Machine-learning estimates, not calculations

crystal; functional; remark; work of interfacial separation [J/m^2]
Ag2O3(010) deposited on Ag2BaS2(0001); ML-predicted r2SCAN+rVV10; -; 1.35
P4/mmm NbIr(101) on Pnma GeSe(100); ML-predicted r2SCAN+rVV10; this method failed a lab check: work of separation; 2.02